ML estimates for materials that may not exist (not first-principles results)

We ran ML-r²SCAN+rVV10 on a film of ZrN(100) on SnSe(010) (Cmcm) (remark: this method failed a lab check) and found that its W_sep is 0.96 J/m^2. We ran an ML model of a dielectric-dependent hybrid + spin-orbit coupling on the LaₓBi₁₋ₓLuO₃ (x = 0.5)/NaNbO₃ heterojunction, (001) orientation, at the in-plane lattice constant of AgTaO₃ (remark: this method failed a lab check) and found that its valence band lineup (first layer measured from the second layer) is 1.09 eV. When CdSe2GeN4 (space group Pmn21) is calculated with ML-DD-RSH-CAM with spin-orbit coupling, the estimated bandgap is 2.83 eV. When Li₂Mg₇GaSn₂ (space group Cmmm, no. 65) is calculated with ML-r²SCAN, quasi-harmonic to first order, the direction-averaged linear expansion coefficient αL(300 K) computed with the r2SCAN functional is 22.3 10⁻⁶/K. When the (203) face of CaNiZn (space group Pnma, no. 62) is calculated with ML-r2SCAN meta-GGA, the workfunction is 3.16 eV. We ran ML-r2SCAN meta-GGA on Cs3Ta3Ti12Al3Ga6N2 (space group P2/m) and found that its plasma energy is 1.99 eV. We ran ML-HSE06 hybrid DFT on Al₄Zn₃BPbO₃F₁₇ (space group P2₁/c, no. 14) and found that its estimated bandgap is 6.30 eV. We ran an ML model of a learned potential on amorphous Se52Al29Mg19 oxide and found that its mass density is 3.33 g/cm3. We ran ML-r2SCAN meta-GGA on Hf9SnBPd2AuN3 (space group P-62m) and found that its compression modulus is 176 GPa. We ran ML-r2SCAN meta-GGA on a dilute Si impurity in Cu (space group Fm3̄m, no. 225) and found that its solution energy E_sol (elemental solute reference) is -0.22 eV. When Ba interstitial migration in BaCuBi₃ (space group Pmn2₁, no. 31) (path: the easiest) is calculated with ML-r²SCAN+rVV10 on a learned potential's paths, the barrier height for migration is 0.39 eV. We ran ML-r²SCAN with HSE06 band edges on Na at the Ca position (Na_Ca) in Ca₂TiO₄ (space group Pnma, no. 62) (defect formation energy minimized over growth conditions) (remark: further charges may be stable) and found that its energy of defect formation with the Fermi level at the gap centre is 0.21 eV.